Task: estimate the ML-r2SCAN result for a solid solution of antimony in iridium at a temperature of 600 K.
Answer: ΔG_seg (bulk → GB) -1.05 eV

Q: What does ML-r2SCAN give for S in Ta at 850 K?
A: The ΔG_seg (bulk → GB) is -2.30 eV.

Task: estimate the ML-r2SCAN result for a solid solution of strontium in rhodium at a temperature of 600 K.
Answer: ΔG_seg (bulk → GB) -1.84 eV

Q: What does ML-r2SCAN give for a solid solution of titanium in copper at a temperature of 500 K?
A: The ΔG_seg (bulk → GB) is -0.45 eV.

Task: estimate the ML-r2SCAN result for a solid solution of cobalt in molybdenum at a temperature of 750 K.
Answer: ΔG_seg (bulk → GB) -1.03 eV

Q: What does ML-r2SCAN give for a solid solution of osmium in molybdenum at a temperature of 900 K?
A: The ΔG_seg (bulk → GB) is -0.85 eV.

Q: What does ML-r2SCAN give for a solid solution of technetium in iridium at a temperature of 850 K?
A: The ΔG_seg (bulk → GB) is -0.06 eV.

Q: What does ML-r2SCAN give for a solid solution of magnesium in iridium at a temperature of 550 K?
A: The ΔG_seg (bulk → GB) is -0.42 eV.

Q: What does ML-r2SCAN give for a solid solution of tin in palladium at a temperature of 400 K?
A: The ΔG_seg (bulk → GB) is -0.28 eV.

Task: estimate the ML-r2SCAN result for a solid solution of copper in titanium at a temperature of 900 K.
Answer: ΔG_seg (bulk → GB) -0.41 eV

Q: What does ML-r2SCAN give for Ni in Rh at 600 K?
A: The ΔG_seg (bulk → GB) is -0.20 eV.

Task: estimate the ML-r2SCAN result for a solid solution of zinc in nickel at a temperature of 500 K.
Answer: ΔG_seg (bulk → GB) -0.18 eV

Task: estimate the ML-r2SCAN result for a solid solution of silicon in palladium at a temperature of 650 K.
Answer: ΔG_seg (bulk → GB) -0.93 eV

Q: What does ML-r2SCAN give for a solid solution of titanium in rhodium at a temperature of 850 K?
A: The ΔG_seg (bulk → GB) is -0.15 eV.

Q: What does ML-r2SCAN give for Br in Au at 500 K?
A: The ΔG_seg (bulk → GB) is -0.59 eV.

Q: What does ML-r2SCAN give for a solid solution of beryllium in rhodium at a temperature of 400 K?
A: The ΔG_seg (bulk → GB) is -0.59 eV.

Q: What does ML-r2SCAN give for a solid solution of bromine in molybdenum at a temperature of 700 K?
A: The ΔG_seg (bulk → GB) is -1.73 eV.

Q: What does ML-r2SCAN give for a solid solution of niobium in aluminum at a temperature of 800 K?
A: The ΔG_seg (bulk → GB) is -0.36 eV.

Q: What does ML-r2SCAN give for a solid solution of titanium in molybdenum at a temperature of 600 K?
A: The ΔG_seg (bulk → GB) is -0.10 eV.

Task: estimate the ML-r2SCAN result for a solid solution of germanium in nickel at a temperature of 700 K.
Answer: ΔG_seg (bulk → GB) -0.37 eV

Task: estimate the ML-r2SCAN result for a solid solution of copper in gold at a temperature of 850 K.
Answer: ΔG_seg (bulk → GB) -0.16 eV

Task: estimate the ML-r2SCAN result for Re in Al at 900 K.
Answer: ΔG_seg (bulk → GB) -0.29 eV

Task: estimate the ML-r2SCAN result for a solid solution of lanthanum in palladium at a temperature of 600 K.
Answer: ΔG_seg (bulk → GB) -0.94 eV

Q: What does ML-r2SCAN give for a solid solution of chlorine in aluminum at a temperature of 700 K?
A: The ΔG_seg (bulk → GB) is -1.40 eV.